Properties predicted by machine learning for materials that may not exist (not first-principles results)

[ML-r2SCAN with hybrid band edges] GaN channel with a Ti0.6Hf0.4O1.71N0.19 dielectric (remark: a learned potential made the glass; this method failed a lab check): ΔEc (insulator relative to the semiconductor) = 0.67 eV
[ML-r2SCAN with hybrid band edges] 4H-SiC channel with a La0.7Ba0.3O1.35 dielectric (remark: a learned potential made the glass; this method failed a lab check): ΔEc (insulator relative to the semiconductor) = -0.19 eV
[ML-r2SCAN with hybrid band edges] GaN channel with an Al0.9Nd0.1O1.09N0.27 dielectric (remark: a learned potential made the glass; this method failed a lab check; 4f levels left out): ΔEc (insulator relative to the semiconductor) = 2.08 eV
[ML-r2SCAN with hybrid band edges] GaAs channel with a Mg0.8Al0.2O1.1 dielectric (remark: a learned potential made the glass; this method failed a lab check): ΔEc (insulator relative to the semiconductor) = 1.68 eV